At the ML-r2SCAN+rVV10 level, Ir3Ge7(100) (Im-3m) on top of Sc2O3(110) (Ia-3) (remark: this method failed a lab check) shows a separation work of 1.22 J/m².
At the ML-HSE06 level, amorphous Al59Si34Ta7 oxide (remark: a learned potential made the glass) shows an estimated band gap (tail states included) of 5.38 eV.